Machine-learning estimates, not calculations

| Formula | Space group | Case | Method | Remark | Result |
|---|---|---|---|---|---|
| monoclinic HfO2 | P2_1/c | Hf_{i}-As_{Hf} | surrogate HSE06 hybrid DFT | - | association energy for Fermi energy at mid-gap (positive = bound) 1.92 eV |
| α-Al2O3 | - | Cr_{i}-Ga_{Al} | estimated HSE06 hybrid DFT | shallow levels aren't counted | transition level ε(3+/2+) measured down from the CBM 6.44 eV |
| 4H-SiC | P6_3mc | V_{Si}-Sc_{C} | ML-predicted HSE06 hybrid DFT | - | association energy for Fermi energy at mid-gap (positive = bound) 4.76 eV |
| wurtzite GaN | - | Ge_{Ga}-Ba_{Ga} | surrogate HSE06 hybrid DFT | - | association energy for neutral pair from neutral constituents (positive = bound) 2.81 eV |